Estimates, from a fitted model

# ML-estimated static dielectric constant ε(0)
In₂Sr₃Ge₃O₁₂: 10
Rh0.9La0.1VO4 (space group I41/amd): 12
V₄ErHO₁₂ (space group P2₁/c, no. 14): 11
SmCsP₄O₁₂: 6.9
Ba₁.₆Cd₀.₄HoNbCe₀.₀₁₈O₆.₀₄: 35
Al₂Sm₂BaO₇: 18
SnNiGd₂S₆: 21
RbLi₀.₈Na₀.₂O: 11
YbPO₃: 10
Na3Li(MoO4)2: 6.3
manganese monochloride: 8
Se₀.₉₉S₀.₀₁: 12
tristrontium diantimonide: 17
Al₃LaSr₄Se₁₀: 12
PtK₂I₄: 5.9
RbGdMo₂O₈: 10
Pb₃TiSrO₉: 28
Ba11Y2Sb4O22: 18
InErO₃: 12
Co₄Rb₁₄O₁₃: 9
SrYb2CuO5: 17
RbB₃: 11
HoBr₃O₉: 9
AlTb₃Se₆: 14
VCuH₈CN₃O₄: 5.4
SrTiV₂O₈: 17
PbTi₀.₇₄Hf₀.₂₆O₃ (space group P4mm, no. 99): 190
CrPr₆O₁₂: 21
C₄SN₄: 3.6
V₃LaSr₃O₁₂: 11
RuBr4 (space group P21/c): 5.9
strontium bromate: 6.9